Machine-learning estimates, not calculations

Q: What does ML-DFT-HSE06 give for the complex formed by a substitutional Nb impurity at the Hf site and a substitutional In impurity at the Hf site in monoclinic HfO2 [P21/c]?
A: The binding energy (positive if they attract) (between neutral defects) is 3.52 eV.

Task: estimate the estimated DFT-HSE06 result for Hf on Zr's site next to interstitial Zr in monoclinic ZrO2 [P21/c].
Answer: binding energy (positive if they attract) (Hf_Zr(0) + Zr_i(-1) → Hf_Zr–Zr_i(-1)) 0.15 eV

Q: What does estimated DFT-HSE06 give for the complex formed by a substitutional Se impurity at the C site and a substitutional Al impurity at the Si site in zinc-blende SiC?
A: The binding energy (positive if they attract) (between neutral defects) is 3.31 eV.

Task: estimate the ML-DFT-HSE06 result for the complex formed by a Co interstitial and a substitutional Te dopant in diamond cubic Si [Fd-3m].
Answer: binding energy (positive if they attract) (Te_Si(0) + Co_i(+1) → Te_Si–Co_i(+1)) 0.45 eV

Q: What does ML-DFT-HSE06 give for the complex formed by a H interstitial and a Fe interstitial in quartz (SiO2) [P3221]?
A: The binding energy (positive if they attract) (Fe_i(0) + H_i(-1) → Fe_i–H_i(-1)) is 0.55 eV.

Task: estimate the ML-estimated DFT-HSE06 result for the complex formed by a N monovacancy and a substitutional Te impurity at the N site in 2H-AlN.
Answer: binding energy (positive if they attract) (Te_N(0) + v_N(-1) → Te_N–v_N(-1)) 2.5 eV

Task: estimate the ML-DFT-HSE06 result for the complex formed by an O monovacancy and a substitutional Cu impurity at the Hf site in HfZrO4 [Pc] (an ordered alloy).
Answer: binding energy (positive if they attract) (Cu_Hf(-3) + v_O(0) → Cu_Hf–v_O(-3)) 1.07 eV

Q: What does ML-estimated DFT-HSE06 give for the complex formed by a C interstitial and a substitutional Zr impurity at the Ga site in 3C-GaP?
A: The binding energy (positive if they attract) (Zr_Ga(+1) + C_i(-1) → Zr_Ga–C_i(0)) is 1.19 eV.